Estimates for ideal, clean interfaces

Compound & Theory & Remark & W$_{sep}$ [J/m2] \\
\hline
Fm-3m Li2Te(111) on Fd-3m Ge(100) & ML-r²SCAN+rVV10 & - & 0.52 \\
NaCl-type ThGe(100)/cubic BaSnO$_3$(110) interface & ML-r²SCAN+rVV10 & this method failed a lab check: work of separation & 2.17 \\
cubic HfW$_2$(100)/sulvanite-type Cu$_3$VSe$_4$(100) interface & ML-r²SCAN+rVV10 & this method failed a lab check: work of separation & 2.4 \\
rutile IrO$_2$(100)/hexagonal AlN(11-20) interface & ML-r²SCAN+rVV10 & this method failed a lab check: work of separation & 2.55 \\
Fd-3m LiZn(100) on Pnma BiCuS2(001) & ML-r²SCAN+rVV10 & this method failed a lab check: work of separation & 1.56 \\
spinel Mg$_2$GeO$_4$(111)/trigonal Cs$_2$PtC$_2$(10-10) interface & ML-r²SCAN+rVV10 & - & 0.79 \\
Cmcm ZrSi(111) on P4/nmm Ta2Se(001) & ML-r²SCAN+rVV10 & - & 0.76 \\
P6/mmm YGa2(0001) on C2/m As2Te3(001) & ML-r²SCAN+rVV10 & this method failed a lab check: work of separation & 2.56 \\
Ce(111)/TaN-terminated TaN(11−21) (ε-TaN type) interface & ML-r²SCAN+rVV10 & this method has passed no lab check, and failed one on pairs that react & 3.44 \\
orthorhombic CaNb$_2$O$_4$(100)/cubic ZnGa$_2$O$_4$(100) interface & ML-r²SCAN+rVV10 & - & 2.15 \\
Be(0001) on MgCO3(10−14) (calcite structure) & ML-r²SCAN+rVV10 & this method failed a lab check: a work of adhesion's change between two substrates & 0.38 \\
cubic LaRh$_2$(110)/rock-salt KF(100) interface & ML-r²SCAN+rVV10 & this method failed a lab check: work of separation & 0.57 \\
Sc(0001)/spinel-type ZnGa$_2$O$_4$(001) interface & ML-r²SCAN+rVV10 & this method failed a lab check: a work of adhesion's change between two substrates & 3.22 \\
P63/mmc Hf3Al3C5(0001) on Fm-3m LiH(100) & ML-r²SCAN+rVV10 & this method failed a lab check: work of separation & 1.01 \\
α-Mg$_3$Sb$_2$(10-11)/rhombohedral NaYS$_2$(0001) interface & ML-r²SCAN+rVV10 & - & 0.62 \\
cubic PtSn$_2$(111)/cubic ThN(111) interface & ML-r²SCAN+rVV10 & - & 2.46 \\